Estimates from a network trained on simulations:

[ML-r2SCAN] GaNaTe2 in Pna21, (100) surface plane: surface energy γ = 0.2 J m⁻²
[ML-r2SCAN+rVV10] MoBaSe4 in Pnma, (001) surface plane: surface energy γ = 0.3 J m⁻²
[ML-r2SCAN+rVV10] InGa2CrS6 in C2/c, (111) surface: surface energy γ = 0.7 J m⁻²
[ML-r2SCAN+rVV10] Cs3Na3MnTe4 in P-1, (01-1) surface: surface energy γ = 0.3 J m⁻²